Estimated by a model fitted to DFT

Formula	Method	Remark	Work of separation [J/m²]
rhombohedral Al2O3(01-12) with a CsCl-type NdCd(110) overlayer	surrogate r2SCAN+rVV10	this method failed a lab check: work of separation	1.4
Fm-3m TaN(100) on P42/nmc HgI2(001)	surrogate r2SCAN+rVV10	this method failed a lab check: work of separation	0.8
cubic BaF2(111) with a cubic AuZn(100) overlayer	surrogate r2SCAN+rVV10	this method failed a lab check: work of separation	0.5
tetragonal CdSnP2(110) with a hexagonal PtSb(10-10) overlayer	surrogate r2SCAN+rVV10	this method failed a lab check: work of separation	1.3
bcc Mo(100) with an orthorhombic FeAl6(001) overlayer	surrogate r2SCAN+rVV10	-	4.4
P4/nmm PrOCl(001) on I4/mmm Ba4As2O(001)	surrogate r2SCAN+rVV10	-	0.2
rhombohedral Fe2O3(01-12) with a wurtzite-derived Zn2PN3(100) overlayer	surrogate r2SCAN+rVV10	-	2.4
Pm-3n Mo3Ge(100) on I4/mmm ZrH2(112)	surrogate r2SCAN+rVV10	-	3.8
delafossite PtCoO2(0001) with a tetragonal HfH2(112) overlayer	surrogate r2SCAN+rVV10	-	4.9
tetragonal Fe2B(001) with an orthorhombic NiSi(001) overlayer	surrogate r2SCAN+rVV10	-	3.9
P21/m Ir4Si5(001) on P6/mmm YbSi2(10-11)	surrogate r2SCAN+rVV10	-	2.3
cubic RbGeI3(110) with a fcc Ag(111) overlayer	surrogate r2SCAN+rVV10	this method failed a lab check: work of separation	0.4
Ibam SiSe2(010) on Amm2 BaTiO3(010)	surrogate r2SCAN+rVV10	-	0.3
trigonal Ge2Sb2Te5(0001) with a pyrochlore Bi2Ir2O7(111) overlayer	surrogate r2SCAN+rVV10	this method failed a lab check: work of separation	0.8
hexagonal NbAu2(11-20) with a monoclinic NbTe2(20-1) overlayer	surrogate r2SCAN+rVV10	-	1.5
rock-salt NaI(110) with a NaTl-type LiGa(100) overlayer	surrogate r2SCAN+rVV10	this method failed a lab check: work of separation	0.4
cubic AlAs(111)B with a hexagonal Ta3AlC2(0001) overlayer	surrogate r2SCAN+rVV10	this method failed a lab check: work of separation	3.5
tetragonal SrO2(001) with a δ-Ni2Si(100) overlayer	surrogate r2SCAN+rVV10	this method failed a lab check: work of separation	2.7
P6/mmm ScB2(10-11) on Pm-3m TiRe(110)	surrogate r2SCAN+rVV10	-	4.5
tetragonal AlInP2(100) [zincblende (110)] with a hexagonal Sc5Si3(10-10) overlayer	surrogate r2SCAN+rVV10	this method failed a lab check: work of separation	2.2
Na(110)/scheelite-type HfGeO4(001) interface	surrogate r2SCAN+rVV10	this method failed a lab check: a work of adhesion's change between two substrates	1.6
tetragonal Cu2CdSiTe4(001) with a pyrite-type PdAs2(100) overlayer	surrogate r2SCAN+rVV10	this method failed a lab check: work of separation	0.7
Fm-3m NiSi2(110) on Pm-3m Ba3SnO(110)	surrogate r2SCAN+rVV10	-	1.2
K(110)/rutile-type MgF2(110) interface	surrogate r2SCAN+rVV10	this method failed a lab check: a work of adhesion's change between two substrates	0.4
Ba(110)/monoclinic tungsten trioxide-type WO3(001) interface	surrogate r2SCAN+rVV10	this method failed a lab check: a work of adhesion's change between two substrates	2.6
tetragonal PdSe(100) with an orthorhombic PtGe(011) overlayer	surrogate r2SCAN+rVV10	this method failed a lab check: work of separation	1.6
TiO2(110) [P42/mnm] with an orthorhombic PdSi(101) overlayer	surrogate r2SCAN+rVV10	this method failed a lab check: work of separation	1
bcc W(110) with a Heusler Co2MnSn(111) overlayer	surrogate r2SCAN+rVV10	-	5.2
Pnma Ca2SiO4(010) on Pcca BiGaO3(001)	surrogate r2SCAN+rVV10	-	1.2
cubic GeTe(100) with a rock-salt ErAs(100) overlayer	surrogate r2SCAN+rVV10	this method failed a lab check: work of separation	1
cubic SrN2O6(111) with a L12 CuAu3(111) overlayer	surrogate r2SCAN+rVV10	this method failed a lab check: work of separation	0.3
P4/nmm LaCuOS(101) on I41/amd ZrSiO4(110)	surrogate r2SCAN+rVV10	-	0.8